# Approximate values from a learned model (not calculations)

According to ML-DFT (r2SCAN), Si in dilute solid solution in zirconium (Zr) (P6/mmm) has a heat of solution from its element of -0.95 eV.

According to ML-DFT (r2SCAN), a dilute Sn solute in Pt (Fm-3m) has a heat of solution from its element of -1.45 eV.

At the ML-DFT (r2SCAN) level, Ni in dilute solid solution in hexagonal close-packed tungsten shows a heat of solution from its element of 0.98 eV.

According to ML-DFT (r2SCAN), Ni in dilute solid solution in fcc palladium has a heat of solution from its element of 0.03 eV.

According to ML-DFT (r2SCAN), a dilute Zr solute in Ir (Fm-3m) has a heat of solution from its element of -2.32 eV.